compound	space group	theory	ε″ (interband, 0.75 eV)
Ca5Mg6Br	Immm, No. 71	ML-r2SCAN meta-GGA	33.3
Ta6RhAs	Pm-3	ML-r2SCAN meta-GGA	51.0
Y3RhIr2Zn2Al	Amm2, No. 38	ML-r2SCAN meta-GGA	57
Al3Mg3Ge2Ag	P-62m, No. 189	ML-r2SCAN meta-GGA	18.2
Ti5W4Zn	P4/mmm	ML-r2SCAN meta-GGA	50.5
SrZnSbAs	I4/mmm, No. 139	ML-r2SCAN meta-GGA	8.8
BaNi6Ga	P4/mmm, No. 123	ML-r2SCAN meta-GGA	52
Ba8In2Co2Pd	P-62m	ML-r2SCAN meta-GGA	32.3
titanium(IV) telluride (TiTe2)	R-3m, No. 166	ML-r2SCAN+rVV10	17.8
Mg3InBi	P-6m2, No. 187	ML-r2SCAN+rVV10	26.8
EuCuSn2	Cmcm, No. 63	ML-r2SCAN meta-GGA	42.2
Fe3Cu2Pd7Pt2Au3	Cm, No. 8	ML-r2SCAN meta-GGA	53
Y5Pd4Ag6	Pmc21	ML-r2SCAN meta-GGA	53
BaZr2Al2Ag8F	R3m, No. 160	ML-r2SCAN meta-GGA	49.4
TaZrNb2	Fm-3m	ML-r2SCAN meta-GGA	18.7
BaSrTi6Ga2Ni2	P6_3/mmc, No. 194	ML-r2SCAN meta-GGA	40.0
ZrCoNiGa	F-43m	ML-r2SCAN meta-GGA	9.8
YNi3AuB	P6/mmm, No. 191	ML-r2SCAN meta-GGA	52
RhPd3Pt2	P4/mmm	ML-r2SCAN meta-GGA	82
Sr2Pt4CuSn3	P-4m2, No. 115	ML-r2SCAN meta-GGA	41.4
YSiI	C2/m, No. 12	ML-r2SCAN+rVV10	5.3
CrAu6Ga	Fmmm, No. 69	ML-r2SCAN meta-GGA	65
Mg6Ba5Bi	P2/m	ML-r2SCAN meta-GGA	37.1
ZrNbCdGe2	R3, No. 146	ML-r2SCAN meta-GGA	32.4